Surrogate-model predictions

## Cmcm Nb2B3(010) on P4/mmm TaRu(111)
surrogate r²SCAN+rVV10 results
W_sep: 4.4 J/m2